Approximate values: calculated results with some random noise added.

Density functional theory with approximate r2SCAN+rVV10 with HSE06 band edges puts the valence offset (film less substrate) for CaNb2O4(010) covered by lanthanum indate (110) at -2.37 eV.
With the approximate HSE06+SOC functional, the shift of the electron barrier for As substituting for Si in plane 4 (site 1, 4 Si neighbors) at the a-Ti0.50Si0.50/Si interface, sample 11 works out to -0.55 eV.
The binding energy (positive if they attract) (O_N(+1) + O_N(+1) → O_N–O_N(+2)) that approximate r2SCAN assigns to O(N)–O(N) in hexagonal GaN is about -0.67 eV.
For the GST(0001)/SrN2O6(111) interface, we find the approximate r2SCAN+rVV10 work of separation to be about 0.25 J/m².
The approximate HSE06 value of the binding energy (positive if they attract) (between neutral defects) for Ga(As)–Li(i) in zinc-blende GaAs is 1.12 eV.
The work of separation that approximate r2SCAN+rVV10 assigns to sodium(110) bonded to TiAl-terminated Ti3AlC(001) is about 0.63 J/m².
For reference, the approximate HSE06 transition level above valence band (+2/+1) for N on O's site next to Si on Ge's site in alpha-quartz GeO2 (P3121) (remark: the host may rearrange around N_O–Si_Ge(+2)) is 1.29 eV.
At the approximate r2SCAN level, the partition energy (inside InAs less inside GaSb) for InAs on GaSb(001) with H incorporated interstitially at the interface (1.33 × 10¹⁴ atoms per square centimeter) is -0.01 eV.
Approximate r2SCAN | Al(Y)–Zr(Y) in C-type Y2O3 | lowest energy found relative to the nearest pair (charge +1, 5.35 Å apart) | 0.39 eV
Approximate PBE0 binding energy (positive if they attract) (As_Si(+1) + Ga_Si(0) → As_Si–Ga_Si(+1)) for As(Si)–Ga(Si) in α-quartz SiO2: 0.52 eV.
[approximate HSE06] The binding energy (positive if they attract) (between neutral defects) for Te(As)–H(i) in CuAu-type InGaAs2 (compositionally ordered alloy) (remark: the host may rearrange around Te_As–H_i(0)) is about 0.34 eV.
According to approximate r2SCAN, the segregation energy (from the interior of Si0.5Ge0.5) for Si0.5Ge0.5 on Ge(001) with a substitutional B impurity (Ge or Si site) at the interface (1.55 × 10¹⁴ atoms per square centimeter) (remark: the alloy is an ordered stand-in) equals -0.15 eV.
Turning to Li(Mg)–Sc(Mg) in MgO (Fm-3m, No. 225), the approximate HSE06 binding energy (positive if they attract) (between neutral defects) amounts to about 6.55 eV.
Approximate HSE06 puts the binding energy (positive if they attract) (Mg_Ga(-1) + Mn_Ga(0) → Mg_Ga–Mn_Ga(-1)) for Mg(Ga)–Mn(Ga) in wurtzite GaN at 0.1 eV.
For the valence offset (film less substrate) of F-43m BN(110) on I-42m Cu2ZnGeS4(001), approximate r2SCAN+rVV10 with HSE06 band edges yields about -3.39 eV.
The approximate HSE06 number for the partition energy (inside Si0.5Ge0.5 less inside Si) of the Si0.5Ge0.5/Si(001) heterojunction with Te on an interfacial Ge or Si site (1.69 × 10¹⁴ atoms per square centimeter) (remark: the alloy is an ordered stand-in) is 0.0 eV.
